* Al₀.₁₂₅Ga₀.₈₇₅As₀.₈₁₂₅P₀.₁₈₇₅–In₀.₃₁₂₅Al₀.₆₈₇₅As heterointerface on AlAs₀.₈₇₅Sb₀.₁₂₅(001): ML-HSE06 with spin–orbit coupling (remark: this method failed a lab check) valence band lineup (Al₀.₁₂₅Ga₀.₈₇₅As₀.₈₁₂₅P₀.₁₈₇₅ measured from In₀.₃₁₂₅Al₀.₆₈₇₅As) 0.3 eV
* In₀.₀₆₂₅Ga₀.₉₃₇₅P₀.₅₆₂₅Sb₀.₄₃₇₅–Al₀.₂₅Ga₀.₇₅As₀.₃₇₅P₀.₆₂₅ heterointerface on GaAs(001): ML-HSE06 with spin–orbit coupling (remark: this method failed a lab check) valence band lineup (In₀.₀₆₂₅Ga₀.₉₃₇₅P₀.₅₆₂₅Sb₀.₄₃₇₅ measured from Al₀.₂₅Ga₀.₇₅As₀.₃₇₅P₀.₆₂₅) 0.7 eV
* In0.625Ga0.375As0.0625Sb0.9375/AlAs on GaAs(001): ML-HSE06 with spin–orbit coupling (remark: this method failed a lab check) valence band lineup (In₀.₆₂₅Ga₀.₃₇₅As₀.₀₆₂₅Sb₀.₉₃₇₅ measured from AlAs) 1.9 eV
* Sn–MgS₀.₉₃₇₅Te₀.₀₆₂₅ heterointerface on Ge(110): ML-HSE06 with spin–orbit coupling (remark: this method failed a lab check) valence band lineup (Sn measured from MgS₀.₉₃₇₅Te₀.₀₆₂₅) 2.3 eV
* ZnTe/MgTe on CdTe(001): ML-HSE06 with spin–orbit coupling (remark: this method failed a lab check) valence band lineup (ZnTe measured from MgTe) 0.9 eV
* In0.4375Al0.5625As/Si0.125Ge0.875 on InP(110): ML-HSE06 with spin–orbit coupling (remark: this method failed a lab check) valence band lineup (In₀.₄₃₇₅Al₀.₅₆₂₅As measured from Si₀.₁₂₅Ge₀.₈₇₅) -0.9 eV
* Al₀.₁₈₇₅Ga₀.₈₁₂₅Sb–In₀.₁₂₅Al₀.₈₇₅As₀.₅Sb₀.₅ heterointerface on InAs(001): ML-HSE06 with spin–orbit coupling (remark: this method failed a lab check) valence band lineup (Al₀.₁₈₇₅Ga₀.₈₁₂₅Sb measured from In₀.₁₂₅Al₀.₈₇₅As₀.₅Sb₀.₅) 0.5 eV
* In₀.₅Ga₀.₅As₀.₉₃₇₅P₀.₀₆₂₅–In₀.₃₁₂₅Al₀.₂₅Ga₀.₄₃₇₅P heterointerface on InP(001): ML-HSE06 with spin–orbit coupling (remark: this method failed a lab check) valence band lineup (In₀.₅Ga₀.₅As₀.₉₃₇₅P₀.₀₆₂₅ measured from In₀.₃₁₂₅Al₀.₂₅Ga₀.₄₃₇₅P) 0.3 eV
* Si0.8125Ge0.1875/Si0.625Ge0.375 on Si0.65625Ge0.34375(110): ML-HSE06 with spin–orbit coupling (remark: this method failed a lab check) valence band lineup (Si₀.₈₁₂₅Ge₀.₁₈₇₅ measured from Si₀.₆₂₅Ge₀.₃₇₅) -0.1 eV
* In₀.₃₇₅Al₀.₁₂₅Ga₀.₅As₀.₈₁₂₅P₀.₁₈₇₅–GaSb heterointerface on InP(001): ML-HSE06 with spin–orbit coupling (remark: this method failed a lab check) valence band lineup (In₀.₃₇₅Al₀.₁₂₅Ga₀.₅As₀.₈₁₂₅P₀.₁₈₇₅ measured from GaSb) -0.9 eV
* Hg0.375Cd0.125Mg0.5Te/Hg0.1875Cd0.8125Te on CdTe(001): ML-HSE06 with spin–orbit coupling (remark: this method failed a lab check) valence band lineup (Hg₀.₃₇₅Cd₀.₁₂₅Mg₀.₅Te measured from Hg₀.₁₈₇₅Cd₀.₈₁₂₅Te) -0.2 eV
* In₀.₂₅Ga₀.₇₅As₀.₀₆₂₅Sb₀.₉₃₇₅–Al₀.₄₃₇₅Ga₀.₅₆₂₅As₀.₃₁₂₅Sb₀.₆₈₇₅ heterointerface on Hg₀.₂₅Mg₀.₇₅Se(110): ML-HSE06 with spin–orbit coupling (remark: this method failed a lab check) valence band lineup (In₀.₂₅Ga₀.₇₅As₀.₀₆₂₅Sb₀.₉₃₇₅ measured from Al₀.₄₃₇₅Ga₀.₅₆₂₅As₀.₃₁₂₅Sb₀.₆₈₇₅) 0.5 eV
* In0.3125Ga0.6875As0.75Sb0.25/InP0.625Sb0.375 on In0.625Al0.375As(001): ML-HSE06 with spin–orbit coupling (remark: this method failed a lab check) valence band lineup (In₀.₃₁₂₅Ga₀.₆₈₇₅As₀.₇₅Sb₀.₂₅ measured from InP₀.₆₂₅Sb₀.₃₇₅) -0.1 eV
* AlSb₀.₅₆₂₅P₀.₄₃₇₅–Zn₀.₆₈₇₅Mg₀.₃₁₂₅Se heterointerface on Ge(110): ML-HSE06 with spin–orbit coupling (remark: this method failed a lab check) valence band lineup (AlSb₀.₅₆₂₅P₀.₄₃₇₅ measured from Zn₀.₆₈₇₅Mg₀.₃₁₂₅Se) 1.4 eV
* In0.375Al0.625P/Ge on GaSb(001): ML-HSE06 with spin–orbit coupling (remark: this method failed a lab check) valence band lineup (In₀.₃₇₅Al₀.₆₂₅P measured from Ge) -1.1 eV
* In₀.₅Al₀.₁₂₅Ga₀.₃₇₅Sb–GaSb heterointerface on In₀.₅₆₂₅Ga₀.₄₃₇₅Sb(001): ML-HSE06 with spin–orbit coupling (remark: this method failed a lab check) valence band lineup (In₀.₅Al₀.₁₂₅Ga₀.₃₇₅Sb measured from GaSb) -0.2 eV
* MgSe–Al₀.₄₃₇₅Ga₀.₅₆₂₅As₀.₄₃₇₅Sb₀.₅₆₂₅ heterointerface on InP(001): ML-HSE06 with spin–orbit coupling (remark: this method failed a lab check) valence band lineup (MgSe measured from Al₀.₄₃₇₅Ga₀.₅₆₂₅As₀.₄₃₇₅Sb₀.₅₆₂₅) -2.2 eV
* In₀.₇₅Ga₀.₂₅As₀.₅₆₂₅P₀.₄₃₇₅–In₀.₂₅Ga₀.₇₅As₀.₈₇₅Sb₀.₁₂₅ heterointerface on In₀.₈₇₅Al₀.₁₂₅As(001): ML-HSE06 with spin–orbit coupling (remark: this method failed a lab check) valence band lineup (In₀.₇₅Ga₀.₂₅As₀.₅₆₂₅P₀.₄₃₇₅ measured from In₀.₂₅Ga₀.₇₅As₀.₈₇₅Sb₀.₁₂₅) -0.3 eV
* Hg₀.₂₅Zn₀.₇₅Te–In₀.₁₈₇₅Ga₀.₈₁₂₅As₀.₁₈₇₅Sb₀.₈₁₂₅ heterointerface on CdSe(001): ML-HSE06 with spin–orbit coupling (remark: this method failed a lab check) valence band lineup (Hg₀.₂₅Zn₀.₇₅Te measured from In₀.₁₈₇₅Ga₀.₈₁₂₅As₀.₁₈₇₅Sb₀.₈₁₂₅) -0.4 eV
* In₀.₃₁₂₅Ga₀.₆₈₇₅P₀.₅₆₂₅Sb₀.₄₃₇₅–AlAs₀.₅Sb₀.₅ heterointerface on In₀.₁₂₅Al₀.₈₇₅As(001): ML-HSE06 with spin–orbit coupling (remark: this method failed a lab check) valence band lineup (In₀.₃₁₂₅Ga₀.₆₈₇₅P₀.₅₆₂₅Sb₀.₄₃₇₅ measured from AlAs₀.₅Sb₀.₅) 0.3 eV
* AlP–Al₀.₁₈₇₅Ga₀.₈₁₂₅Sb heterointerface on InP(001): ML-HSE06 with spin–orbit coupling (remark: this method failed a lab check) valence band lineup (AlP measured from Al₀.₁₈₇₅Ga₀.₈₁₂₅Sb) -1.4 eV
* Zn0.375Mg0.625Se0.375Te0.625/GaAs0.8125P0.1875 on InAs(110): ML-HSE06 with spin–orbit coupling (remark: this method failed a lab check) valence band lineup (Zn₀.₃₇₅Mg₀.₆₂₅Se₀.₃₇₅Te₀.₆₂₅ measured from GaAs₀.₈₁₂₅P₀.₁₈₇₅) -1.0 eV
* In0.4375Ga0.5625P/AlAs0.5625P0.4375 on In0.375Ga0.625As(001): ML-HSE06 with spin–orbit coupling (remark: this method failed a lab check) valence band lineup (In₀.₄₃₇₅Ga₀.₅₆₂₅P measured from AlAs₀.₅₆₂₅P₀.₄₃₇₅) 0.2 eV
* In₀.₁₂₅Al₀.₈₇₅As₀.₅Sb₀.₅–Hg₀.₃₁₂₅Zn₀.₆₈₇₅S₀.₉₃₇₅Se₀.₀₆₂₅ heterointerface on ZnSe(001): ML-HSE06 with spin–orbit coupling (remark: this method failed a lab check) valence band lineup (In₀.₁₂₅Al₀.₈₇₅As₀.₅Sb₀.₅ measured from Hg₀.₃₁₂₅Zn₀.₆₈₇₅S₀.₉₃₇₅Se₀.₀₆₂₅) 1.5 eV
* In0.4375Ga0.5625Sb/In0.5625Al0.4375Sb on ZnTe(001): ML-HSE06 with spin–orbit coupling (remark: this method failed a lab check) valence band lineup (In₀.₄₃₇₅Ga₀.₅₆₂₅Sb measured from In₀.₅₆₂₅Al₀.₄₃₇₅Sb) 0.2 eV
* Hg₀.₁₂₅Cd₀.₈₇₅Te–Zn₀.₃₁₂₅Cd₀.₆₈₇₅Te heterointerface on CdTe(001): ML-HSE06 with spin–orbit coupling (remark: this method failed a lab check) valence band lineup (Hg₀.₁₂₅Cd₀.₈₇₅Te measured from Zn₀.₃₁₂₅Cd₀.₆₈₇₅Te) 0.0 eV
* ZnTe/In0.6875Al0.3125Sb on CdSe(001): ML-HSE06 with spin–orbit coupling (remark: this method failed a lab check) valence band lineup (ZnTe measured from In₀.₆₈₇₅Al₀.₃₁₂₅Sb) -0.8 eV
* In₀.₄₃₇₅Al₀.₅₆₂₅As–In₀.₆₈₇₅Al₀.₁₂₅Ga₀.₁₈₇₅As₀.₅P₀.₅ heterointerface on In₀.₄₃₇₅Ga₀.₅₆₂₅P(001): ML-HSE06 with spin–orbit coupling (remark: this method failed a lab check) valence band lineup (In₀.₄₃₇₅Al₀.₅₆₂₅As measured from In₀.₆₈₇₅Al₀.₁₂₅Ga₀.₁₈₇₅As₀.₅P₀.₅) 0.0 eV
* Al0.375Ga0.625P/GaP0.125Sb0.875 on GaP(110): ML-HSE06 with spin–orbit coupling (remark: this method failed a lab check) valence band lineup (Al₀.₃₇₅Ga₀.₆₂₅P measured from GaP₀.₁₂₅Sb₀.₈₇₅) -1.9 eV
* In₀.₆₈₇₅Ga₀.₃₁₂₅As₀.₇₅P₀.₂₅–InAs heterointerface on AlSb(001): ML-HSE06 with spin–orbit coupling (remark: this method failed a lab check) valence band lineup (In₀.₆₈₇₅Ga₀.₃₁₂₅As₀.₇₅P₀.₂₅ measured from InAs) 0.1 eV
* GaAs₀.₆₈₇₅Sb₀.₃₁₂₅–In₀.₂₅Al₀.₇₅As heterointerface on In₀.₇₅Al₀.₂₅As(001): ML-HSE06 with spin–orbit coupling (remark: this method failed a lab check) valence band lineup (GaAs₀.₆₈₇₅Sb₀.₃₁₂₅ measured from In₀.₂₅Al₀.₇₅As) 0.6 eV
* Zn₀.₁₂₅Cd₀.₈₇₅S₀.₈₇₅Te₀.₁₂₅–InAs heterointerface on InP(001): ML-HSE06 with spin–orbit coupling (remark: this method failed a lab check) valence band lineup (Zn₀.₁₂₅Cd₀.₈₇₅S₀.₈₇₅Te₀.₁₂₅ measured from InAs) -1.0 eV